Surrogate-model predictions

## monoclinic HfO2, one Te atom in place of a host O atom with one Nb atom in place of a host Hf atom as its nearest neighbour
estimated HSE06 results
binding energy at E_F = mid-gap: 0.55 eV

## HfZrO4 (Pc), fluorine in place of one oxygen atom beside substitutional arsenic on the oxygen sublattice, an ordered alloy
ML-predicted HSE06 results
defect-pair binding energy for As_O(+5) + F_O(+1) → As_O–F_O(+6): -0.46 eV